# Values estimated by a neural network

crystal & space group & theory & result \\
\hline
rubidium tantalum fluoride Rb3TaF8 & P6_3mc, No. 186 & ML-r2SCAN & electronic permittivity 2.12 \\
Ca2AgAsSe & P-6m2, No. 187 & ML-HSE06 & electronic permittivity 8.2 \\
LiCdBSe3 & Cc & ML-r2SCAN and r2SCAN+rVV10 & electronic permittivity 5.57 \\
Sr2InHP4O14 & P-1, No. 2 & ML-HSE06 & electronic permittivity 2.64 \\
potassium sodium chromium oxide KNa2CrO3 & Pnma, No. 62 & ML-HSE06 & electronic permittivity 2.93 \\
KBiHf2O6 & R3 & ML-r2SCAN & electronic permittivity by r2SCAN 4.55 \\
Y3Ga4Bi3Se3S10 & P2_1/m, No. 11 & ML-HSE06 & electronic permittivity 7.46 \\
lanthanum tantalum oxide LaTaO4 & Pbca, No. 61 & ML-r2SCAN and HSE06 & electronic permittivity 4.39 \\
La7SbO12 & P1, No. 1 & ML-r2SCAN & electronic permittivity 4.15 \\
Sr3Mg2NbBN6 & P4/mmm & ML-HSE06 & electronic permittivity 5.20 \\
Cd2As2O7 & Fd-3m, No. 227 & ML-r2SCAN & electronic permittivity 4.68 \\
manganese oxide Mn5O8 & C2/m, No. 12 & ML-HSE06 & electronic permittivity 5.70 \\
Sr4HfSiO8 & Cmmm, No. 65 & ML-PBEsol+U & electronic permittivity 3.93 \\
Li2AgSb & F-43m & ML-HSE06 & electronic permittivity 14.4 \\
thorium selenide ThSe2 & Pnma, No. 62 & ML-HSE06 & electronic permittivity 9.3 \\
MgIn2S4 & P-42m & ML-r2SCAN and r2SCAN+rVV10 & electronic permittivity 5.02 \\
B2PoF6 & P31 & ML-HSE06 & electronic permittivity 2.56 \\
NaP3O8 & C2/m, No. 12 & ML-r2SCAN & electronic permittivity 2.42 \\
KCu4AsS4 & P2_1, No. 4 & ML-r2SCAN & electronic permittivity 7.66 \\
La6CdGe2S14 & P3, No. 143 & ML-r2SCAN & electronic permittivity 6.58 \\
aluminum antimonide AlSb & P4_2/ncm, No. 138 & ML-r2SCAN & electronic permittivity 9.8 \\
CaHAsO3·H2O & P2_1/c, No. 14 & ML-r2SCAN and r2SCAN+rVV10 & electronic permittivity 2.76 \\
KBaNb2O6F & Ima2, No. 46 & ML-r2SCAN & electronic permittivity by r2SCAN 4.15 \\
iron aluminum fluoride FeAlF5 & C2/c, No. 15 & ML-HSE06, on the structure from r2SCAN+U & electronic permittivity 2.08 \\